formula	space group	method	result
CaAgIn4	Pbcm	ML-DFT-r2SCAN	Q_LSP (−ε′/ε″) at 633 nm 0.92
SrBaMgAs2	Cmc21	ML-r2SCAN+rVV10 and r2SCAN	max. shear d coefficient 29.4 pC/N
InAgVF6	P312	ML-r2SCAN+U shifted to the HSE06 gap	predicted E_onset − Eg 0.445 eV
AgVH3BP2O10	C2/c	ML-r2SCAN+U	predicted volume deformation potential of the minimum direct band gap 0.64 eV
Ni2In6Ag	Cmmm	ML-DFT-r2SCAN	ρλ along the worst axis 15.0 ×10⁻¹⁶ Ω m²
La3Ru3Ga2Lu	P-62m	ML-DFT-r2SCAN	SOC-corrected formation energy -0.44 eV atom⁻¹
BiMnCrO6	P-1	ML-r2SCAN+U	TD 484 K
YbPt3Sc4	P4/mmm	ML-DFT-r2SCAN	imaginary part of the dielectric constant due to interband transitions at 1.25 eV 21.9
GaSeO4	Cmcm	ML-r2SCAN + spin-orbit coupling	coefficient α of the linear-in-k spin splitting in the conduction band 0.0000 eV Å
Ge2S2Se6	Pc	ML-r2SCAN+rVV10 and r2SCAN	electron polaron effective mass 0.73 m_e
MgBiSb2	Cmcm	ML-DFT-r2SCAN	ε′(633 nm) -2.3
Na2MgO2	Ibam	ML-DFT-r2SCAN	non-SOC r2SCAN band gap 3.12 eV